Neural-network predictions for materials that may not exist (not first-principles results):

## SnNi5Se2 in I4/mmm
ML-r2SCAN meta-GGA results
G-modulus: 28.6 GPa